Estimated by a model fitted to DFT

Calculations on B on Hf's site next to Si on Hf's site in HfZrO4 (Pc) (an ordered alloy) with ML-predicted HSE06 (remark: shallow levels aren't counted) yield a charge-state transition level (1-/3-) referenced to the VBM of 5.07 eV.